Estimated by a model fitted to DFT

4H-SiC, complex of F substituting for C and O in place of one C atom by ML-predicted HSE06 (remark: shallow levels aren't counted) → ε(+3/+2) measured down from the conduction band edge 1.7 eV
wurtzite AlN (space group P63mc), first-neighbour pair formed by the O_i defect and interstitial Fe by ML-HSE06 (remark: shallow levels aren't counted) → depth of the -1/-2 level below the CBM 0.93 eV
ferroelectric orthorhombic HfO2, one Mg atom in place of a host Hf atom and substitutional Lu on the Hf site on neighbouring sites by estimated HSE06 (remark: shallow levels aren't counted) → 0/-1 thermodynamic level below the CBM 5.07 eV
zinc-blende InP, first-neighbour pair formed by the Mn-on-In substitution and substitutional Ga on the P site by ML-HSE06 (remark: shallow levels aren't counted) → ε(-1/-2) measured down from the conduction band edge 0.17 eV
hexagonal La2O3, B on La's site next to Y on La's site by ML-predicted HSE06 (remark: shallow levels aren't counted) → E_C − ε(+2/+1) 4.72 eV
zinc-blende GaAs, single Sn atom replacing Ga directly beside substitutional As on the Ga site by ML-HSE06 (remark: shallow levels aren't counted) → E_C − ε(+2/+1) 0.86 eV
alpha-quartz GeO2 (space group P3121), Li on Ge's site next to Si on Ge's site by surrogate HSE06 (remark: shallow levels aren't counted) → -1/-2 thermodynamic level below the CBM 2.26 eV
α-Al2O3 (space group R-3c), Be at a site normally held by Al with an interstitial Cu atom as its nearest neighbour by surrogate HSE06 (remark: shallow levels aren't counted) → energy of the 0/-2 transition below the conduction band bottom 0.47 eV